Estimated by a model fitted to DFT

| crystal | symmetry | case | functional | remark | result |
|---|---|---|---|---|---|
| InGaZnO4 | P2/m | Re_Ga-W_In pair, an ordered alloy | ML-estimated HSE06 | shallow levels aren't counted | transition level for +2/+1 relative to the VBM 2.64 eV |
| α-Al2O3 | - | one Li atom in place of a host Al atom next to the Zn-on-Al substitution | ML-predicted HSE06 | shallow levels aren't counted | ε(0/-1) referenced to the valence band edge 1.17 eV |
| wurtzite BeO | - | single O vacancy in the first coordination shell of K substituting for Be | ML-estimated HSE06 | - | E_B (neutral) 6.34 eV |
| β-Ga2O3 | - | Ag_Ga-Ba_Ga complex | estimated HSE06 | - | pair binding energy (Ag_Ga(-2) + Ba_Ga(-1) → Ag_Ga–Ba_Ga(-3)) -0.37 eV |